Estimates from a network trained on simulations (not first-principles results):

ML-r2SCAN+rVV10 with HSE06 band edges gives a Nb(110) coating on SrMoO4(112) an n-type Schottky barrier height of 0.70 eV.
ML-r2SCAN+rVV10 with HSE06 band edges predicts that a W(110) coating on PbO(001) has an n-type Schottky barrier height of 0.64 eV.